- Sr0.5Pb0.5TiO3/LaScO3 on PrScO3(001): an ML model of a dielectric-dependent hybrid + spin-orbit coupling (remark: this method failed a lab check) CBO (LaScO₃ relative to Sr₀.₅Pb₀.₅TiO₃) 2.61 eV
- Y₄Ga₂Si₅ (Immm, orthorhombic): ML-r²SCAN predicted band gap 0.00 eV
- VS₂/single-layer phosphorene: ML-r2SCAN+rVV10 with HSE06 band edges (remark: this method failed a lab check) ΦBn 1.28 eV
- Sc₁₀Nb₃In₆N₁₈ (Cmmm, orthorhombic): ML-GGA-PBEsol electron-phonon resistivity at 300 K 51 micro-ohm cm